# Values estimated by a neural network for possibly hypothetical materials (not first-principles results)

1. K2LiScF6 (Fm-3m, No. 225), antisite F on the K sublattice (FK), in the growth that favours it most: ML-r2SCAN with HSE06 band edges (remark: further charges may be stable) formation energy with Fermi level in mid gap 0.2 eV
2. cuprous oxide (Pn-3m, No. 224), Cu-site Zn (ZnCu), in the growth that favours it most: ML-r2SCAN with HSE06 band edges (remark: further charges may be stable) formation energy with Fermi level in mid gap 1.7 eV
3. CaSc2Te4 (Pnma, No. 62), Sc-site Cu (CuSc), in the growth that favours it most: ML-r2SCAN+rVV10 with HSE06 band edges (remark: further charges may be stable) formation energy with Fermi level in mid gap 0.7 eV
4. SrSnO3 (Pnma), Al on Sn's site, in the growth that favours it most: ML-r2SCAN with HSE06 band edges (remark: further charges may be stable) formation energy with Fermi level in mid gap 1.1 eV
5. LiBSe2 (Pmn2_1, No. 31), B-site Be (BeB), in the growth that favours it most: ML-r2SCAN with HSE06 band edges (remark: further charges may be stable) formation energy with Fermi level in mid gap -0.3 eV
6. RbAsP2O7 (P-1), P on Rb's site, in the growth that favours it most: ML-r2SCAN with HSE06 band edges (remark: further charges may be stable) formation energy with Fermi level in mid gap 4.0 eV
7. ordered Ga0.2Al0.8As (P3m1, No. 156), interstitial H (H_i), in the growth that favours it most: ML-r2SCAN+rVV10 with HSE06 band edges (remark: further charges may be stable) formation energy with Fermi level in mid gap 1.8 eV
8. scandium vanadate (I4_1/amd, No. 141), vanadium-site Mo (Mo_V), in the growth that favours it most: ML-r2SCAN with HSE06 band edges (remark: further charges may be stable) formation energy with Fermi level in mid gap -0.9 eV
9. CuHg2GaS4 (I-4, No. 82), S-site Te (TeS), in the growth that favours it most: ML-r2SCAN with HSE06 band edges (remark: further charges may be stable) formation energy with Fermi level in mid gap 0.3 eV
10. Cd4SSe3 (Pmm2), Se on Cd's site, in the growth that favours it most: ML-r2SCAN+rVV10 with HSE06 band edges (remark: further charges may be stable) formation energy with Fermi level in mid gap 1.7 eV
11. Mg2SnSiN4 (Pc, No. 7), Sn-site Cr (CrSn): an ML model of the study of a defect (r2SCAN+rVV10, against HSE06's band edges, with one trapped carrier's self-interaction removed) (remark: further charges may be stable) defect's formation energy in mid-gap, under the growth that favours it 1.0 eV
12. InSb (F-43m), interstitial O: an ML model of the study of a defect (r2SCAN, against HSE06's band edges) (remark: further charges may be stable) defect's formation energy in mid-gap, under the growth that favours it 1.6 eV
13. Ge2SiO6 (C2/c, No. 15), Si-site Ga (GaSi), in the growth that favours it most: ML-r2SCAN with HSE06 band edges (remark: further charges may be stable) formation energy with Fermi level in mid gap 1.3 eV
14. GeAs2Se4 (R-3m, No. 166), interstitial Co (Co_i): an ML model of the study of a defect (r2SCAN+rVV10, against HSE06's band edges) (remark: further charges may be stable) defect's formation energy in mid-gap, under the growth that favours it 1.3 eV
15. BaMg2P2 (P-3m1, No. 164), Mg-site Ti (TiMg), in the growth that favours it most: ML-r2SCAN+rVV10 with HSE06 band edges (remark: further charges may be stable) formation energy with Fermi level in mid gap 0.5 eV
16. Sr2Sn (Pnma), interstitial Cl, in the growth that favours it most: ML-r2SCAN with HSE06 band edges (remark: further charges may be stable) formation energy with Fermi level in mid gap 1.2 eV
17. BaIn2O(BO3)2 (I4/mmm, No. 139), O vacancy (VO), in the growth that favours it most: ML-r2SCAN with HSE06 band edges (remark: further charges may be stable) formation energy with Fermi level in mid gap 0.4 eV
18. Ca4BiI5 (C2/m, No. 12), interstitial H (H_i): an ML model of the study of a defect (r2SCAN+rVV10, against HSE06's band edges) (remark: further charges may be stable) defect's formation energy in mid-gap, under the growth that favours it 1.2 eV
19. KSr3MgP16 (P-4, No. 81), Mg-site Co (CoMg): an ML model of the study of a defect (r2SCAN+rVV10, against HSE06's band edges) (remark: further charges may be stable) defect's formation energy in mid-gap, under the growth that favours it 1.3 eV
20. Ba2MgBiSb (Cmc21), Li on Mg's site, in the growth that favours it most: ML-r2SCAN+rVV10 with HSE06 band edges (remark: further charges may be stable) formation energy with Fermi level in mid gap 0.3 eV
21. rock-salt cadmium oxide, interstitial Al (Al_i), in the growth that favours it most: ML-r2SCAN with HSE06 band edges (remark: further charges may be stable) formation energy with Fermi level in mid gap -0.2 eV
22. Si2O3Se (C2, No. 5), O-site N (NO), in the growth that favours it most: ML-r2SCAN with HSE06 band edges (remark: further charges may be stable) formation energy with Fermi level in mid gap 1.7 eV
23. Ba2YInTe5 (Cmc2_1, No. 36), In vacancy (VIn), in the growth that favours it most: ML-r2SCAN+rVV10 with HSE06 band edges (remark: further charges may be stable) formation energy with Fermi level in mid gap 1.3 eV
24. Ba3RuO5 (P4/ncc, No. 130), Ru-site Cd (CdRu), in the growth that favours it most: ML-r2SCAN with HSE06 band edges (remark: further charges may be stable) formation energy with Fermi level in mid gap 0.7 eV
25. CoCr2SeS3 (Imm2, No. 44), Cr-site Si (SiCr), in the growth that favours it most: ML-r2SCAN with HSE06 band edges (remark: further charges may be stable) formation energy with Fermi level in mid gap 0.9 eV
26. MgZnSn2As4 (I-4), Al on Sn's site: an ML model of the study of a defect (r2SCAN+rVV10, against HSE06's band edges) (remark: further charges may be stable) defect's formation energy in mid-gap, under the growth that favours it 0.4 eV
27. Sr2InO3F (P4/nmm), Sr vacancy, in the growth that favours it most: ML-r2SCAN with HSE06 band edges (remark: further charges may be stable) formation energy with Fermi level in mid gap 1.1 eV
28. Y6WO12 (R-3, No. 148), O-site N (NO), in the growth that favours it most: ML-r2SCAN with HSE06 band edges (remark: further charges may be stable) formation energy with Fermi level in mid gap 1.7 eV
29. dysprosium oxide (C2/m, No. 12), interstitial I (I_i), in the growth that favours it most: ML-r2SCAN with HSE06 band edges (remark: further charges may be stable) formation energy with Fermi level in mid gap 6.0 eV
30. lithium tetrabromopalladate(II) (Cmce, No. 64), Br-site O (OBr): an ML model of the study of a defect (r2SCAN+rVV10, against HSE06's band edges) (remark: further charges may be stable) defect's formation energy in mid-gap, under the growth that favours it 2.2 eV
31. LaAl2GaTe6 (P2_1/m, No. 11), antisite Al on the Te sublattice (AlTe), in the growth that favours it most: ML-r2SCAN+rVV10 with HSE06 band edges (remark: further charges may be stable) formation energy with Fermi level in mid gap 2.7 eV
32. LiInS2 (I41/amd), Li on In's site, in the growth that favours it most: ML-r2SCAN+rVV10 with HSE06 band edges (remark: further charges may be stable) formation energy with Fermi level in mid gap 0.9 eV